Surrogate-model predictions

{"compound": "L12 CuAu3(111) with a monoclinic NbSb2(10-1) overlayer", "method": "surrogate r²SCAN+rVV10", "work of separation [J/m2]": 1.5}
{"compound": "Pb(111) coating on Al2O3(0001) (corundum type)", "method": "surrogate r²SCAN+rVV10", "remark": "this method failed a lab check: a work of adhesion's change between two substrates", "work of separation [J/m2]": 0.57}
{"compound": "tetragonal TiAl3(112) with a CsCl-type TbZn(100) overlayer", "method": "surrogate r²SCAN+rVV10", "work of separation [J/m2]": 2.68}
{"compound": "P4/mbm Nb3B2(100) on P-3m1 CaCd2Sb2(10-11)", "method": "surrogate r²SCAN+rVV10", "remark": "this method failed a lab check: work of separation", "work of separation [J/m2]": 2.01}
{"compound": "Cd(0001) coating on Zr-terminated aluminium diboride-structured ZrB2(0001)", "method": "surrogate r²SCAN+rVV10", "remark": "this method has passed no lab check, and failed one on pairs that react", "work of separation [J/m2]": 2.79}
{"compound": "rhombohedral LaAlO3(11-20) with a D022 NbGa3(112) overlayer", "method": "surrogate r²SCAN+rVV10", "remark": "this method failed a lab check: work of separation", "work of separation [J/m2]": 1.21}
{"compound": "Pmmn CuTe(001) on Pm-3m Na3OCl(100)", "method": "surrogate r²SCAN+rVV10", "remark": "this method failed a lab check: work of separation", "work of separation [J/m2]": 0.35}
{"compound": "cubic TiRu(110) with a cubic CoSi(100) overlayer", "method": "surrogate r²SCAN+rVV10", "work of separation [J/m2]": 4.45}
{"compound": "tetragonal PdHg(101) with a cubic TiW(110) [bcc (110)] overlayer", "method": "surrogate r²SCAN+rVV10", "work of separation [J/m2]": 3.54}
{"compound": "cubic Ir(111) with a cubic AcH2(111) overlayer", "method": "surrogate r²SCAN+rVV10", "work of separation [J/m2]": 3.39}
{"compound": "orthorhombic Sc2Te3(001) with a tetragonal InGaAs2(100) [zincblende (110)] overlayer", "method": "surrogate r²SCAN+rVV10", "work of separation [J/m2]": 0.98}
{"compound": "CuZn(110) coating on W5Si3-structured W5Si3(101)", "method": "surrogate r²SCAN+rVV10", "remark": "this method has passed no lab check, and failed one on pairs that react", "work of separation [J/m2]": 3.13}
{"compound": "rhombohedral RbHoSe2(10-11) with a cubic AlAs(110) overlayer", "method": "surrogate r²SCAN+rVV10", "work of separation [J/m2]": 0.43}
{"compound": "CsCl-type PrHg(111) with a fcc Al(111) overlayer", "method": "surrogate r²SCAN+rVV10", "work of separation [J/m2]": 1.91}
{"compound": "hexagonal AlB2(0001) with a trigonal Ni2In3(10-10) overlayer", "method": "surrogate r²SCAN+rVV10", "work of separation [J/m2]": 2.78}
{"compound": "Pm-3m LuPd(100) on Cmce KO(111)", "method": "surrogate r²SCAN+rVV10", "remark": "this method failed a lab check: work of separation", "work of separation [J/m2]": 0.51}